Estimated by a model fitted to DFT

## trigonal MgBr₂(0001)/α-BiTaO₄(010)
ML-r2SCAN+rVV10 results
work of separation: 0.17 J/m²

## R-3m LiPb(10-11) on Cmc21 Mg2PN3(100)
ML-r2SCAN+rVV10 results
remark: this method failed a lab check: work of separation
work of separation: 1.55 J/m²

## cubic LaB₆(111)/cubic CdF₂(111)
ML-r2SCAN+rVV10 results
remark: this method failed a lab check: work of separation
work of separation: 0.95 J/m²

## hexagonal LaZn₅(101̄0)/cubic LiBr(100)
ML-r2SCAN+rVV10 results
remark: this method failed a lab check: work of separation
work of separation: 0.52 J/m²

## hexagonal TaB₂(0001)/orthorhombic LaGaO₃(100)
ML-r2SCAN+rVV10 results
remark: this method failed a lab check: work of separation
work of separation: 2.92 J/m²

## trigonal PtSe₂(0001)/hexagonal ZrNi₃(101̄0)
ML-r2SCAN+rVV10 results
work of separation: 2.06 J/m²

## P3221 SiO2(01-11) on Cmcm CaSO4(001)
ML-r2SCAN+rVV10 results
work of separation: 1.27 J/m²

## trigonal MgBr₂(0001)/tetragonal Pb₂ZrTiO₆(100) [perovskite (110)]
ML-r2SCAN+rVV10 results
work of separation: 0.28 J/m²

## body-centered tetragonal In(110)/γ′-Cu₃Al(001)
ML-r2SCAN+rVV10 results
work of separation: 1.91 J/m²

## CsCl-type TmTl(100)/rhombohedral NiS(112̄0)
ML-r2SCAN+rVV10 results
work of separation: 3.7 J/m²

## L12 VIr₃(100)/trigonal HfS₂(0001)
ML-r2SCAN+rVV10 results
remark: this method failed a lab check: work of separation
work of separation: 1.59 J/m²

## hexagonal C(0001)/zinc-blende AlSb(111)A
ML-r2SCAN+rVV10 results
remark: this method failed a lab check: work of separation
work of separation: 0.28 J/m²